Estimates from a network trained on simulations for possibly hypothetical materials (not first-principles results)

ML-r2SCAN+rVV10 run on NiAl(110) bonded to La2SiO5(100) (X1 oxyorthosilicate structure) (remark: this method failed a lab check) finished: work of separation W_sep = 1.1 J/m^2
ML-r2SCAN+rVV10 run on Co(0001) on Si3N4(10−10) (β-silicon nitride structure) (remark: this method failed a lab check) finished: work of separation W_sep = 2.5 J/m^2
ML-r2SCAN+rVV10 run on Fe(110) on MoC(10−10) (tungsten carbide structure) (remark: this method failed a lab check) finished: work of separation W_sep = 5.3 J/m^2
ML-r2SCAN+rVV10 run on Ir(111) bonded to CoSi2(111) (fluorite structure) (remark: this method failed a lab check) finished: work of separation W_sep = 4.3 J/m^2